| formula | space group | system | functional | remark | result |
|---|---|---|---|---|---|
| As4 Cu3 Re3 | R$\bar{3}$ | - | ML-DFT-HSE06 | - | predicted band gap 0.14 eV |
| CaSiN$_2$ (calcium silicon nitride) | P$\bar{3}$1m | - | ML-r2SCAN+rVV10 | - | formation energy -1.37 eV/atom |
| Cd4 S5 Zn1 | R3m | missing Cd atom | an ML model of the study of a defect (r2SCAN+rVV10, against HSE06's band edges, with one trapped carrier's self-interaction removed) | further charges may be stable | defect's formation energy in mid-gap, under the growth that favours it 1.87 eV |
| BaGe6 on ZnO(0001) | - | - | ML-r2SCAN with HSE06 band edges | this method failed a lab check | electron barrier -0.90 eV |
| Pnma NiSi(111) on Pm-3m BaSnO3(110) | - | - | ML-r2SCAN+rVV10 with HSE06 band edges | this method failed a lab check | electron barrier -0.43 eV |
| Pt6Cu5Sb | P2/m | - | ML-DFT-r2SCAN | - | formation energy -0.20 eV/atom |
| Rb1 S2 V1 | C2/c | - | ML-r2SCAN+rVV10 | - | formation energy -1.32 eV/atom |
| Ca3Se2S | P-3m1 | - | ML-DFT-HSE06 | - | predicted band gap 2.99 eV |